Surrogate-model predictions for materials that may not exist.

Sr-terminated cubic perovskite-type SrMoO3(001) with an In(101) overlayer by ML-r2SCAN+rVV10 (remark: this method failed a lab check) → work of separation (WoS) 0.9 J m-2
Li11Co2O8 (Pmm2) by ML-r2SCAN+U → m_h* 13 mₑ
orthorhombic Tl8MgSb2Cl16 (Amm2, orthorhombic) by ML-r2SCAN+rVV10 → estimated band-gap energy 2.7 eV
PdGe (Pnma) by ML-r2SCAN → orientation-averaged linear expansion coefficient α(300 K) 13 10⁻⁶/K
monoclinic AsCuS (100) (C2/m, monoclinic) by ML-RPBE → carbon adsorption energy calculated with the RPBE functional 4.2 eV
monoclinic HgLi2GeSeS3 (Cm, monoclinic), Li vacancy (VLi) by ML-r2SCAN with HSE06 band edges (remark: further charges may be stable) → acceptor level (0/-) above E_v 0.6 eV
MgAl2S4 (R-3m), N on S's site by ML-r2SCAN+rVV10 with HSE06 band edges (remark: further charges may be stable) → acceptor level (0/-) above E_v 0.7 eV
monoclinic sodium yttrium bismuth selenide Na3Y2BiSe6 (C2/m, monoclinic) by ML-r2SCAN+rVV10 → m_h* 1.1 mₑ
monoclinic C6H6BrN5 (P21, monoclinic) by ML-r2SCAN+rVV10 → estimated band-gap energy 3.1 eV
rhombohedral Y4TeS3 (R-3m, rhombohedral) by ML-r2SCAN → estimated band-gap energy 0.0 eV
rhombohedral manganese platinum rhodium oxide MnPtRh2O6 (R3, rhombohedral), at 300 kelvin by ML-r2SCAN+U → κ_L (isotopically pure) 25 W/m-K
amorphous Sr2Nb2O7 on Si by ML-r2SCAN with hybrid band edges (remark: a learned potential made the glass; this method failed a lab check) → conduction band offset (CBO, Sr2Nb2O7 relative to Si) 0.9 eV
Rh(001) on Al-ended Ta2AlC(0001) (211 MAX structure) by ML-r2SCAN+rVV10 (remark: this method failed a lab check) → work of separation (WoS) 5.5 J m-2
monoclinic Ca8H16TeO15 (Cm, monoclinic) by ML-r2SCAN+rVV10 → m_e* 0.7 mₑ
rhombohedral Ge2V5C4N3 (R-3m, rhombohedral) by ML-PBEsol → ρ(300 K) 35 μΩ-cm
cubic strontium magnesium nitride Sr6Mg2N (Fm-3m, cubic), neutral N vacancy (VN), N-rich regime by ML-r2SCAN → formation enthalpy 2.5 eV